Estimated by a model fitted to DFT

trigonal SrSb₂O₆(101̄2) covered by trigonal BaSb₂O₆(101̄2) by estimated r²SCAN+rVV10 -> work per unit area to separate the interface into two free surfaces 2.78 J/m²